ML-r²SCAN+rVV10 gives amorphous Al77Hf15Ga8 oxynitride with 50% N (remark: a learned potential made the glass) a material density of 4.62 g cm⁻³.

ML-r²SCAN+rVV10 gives Si–As–Sb–Te glass (36 at.% Si, 6 at.% As, 8 at.% Sb and 50 at.% Te) (remark: a learned potential made the glass) a material density of 4.46 g cm⁻³.